# Machine-learning estimates for materials that may not exist

When nickel zirconium bromide (NiZrBr6) (space group P-31c, no. 163) is calculated with ML-r2SCAN+U+rVV10, the predicted bandgap is 2.67 eV.
We ran ML-DFT-r2SCAN on ZrPtSn (space group P-62m) and found that its ρ(300 K) is 65 μΩ cm.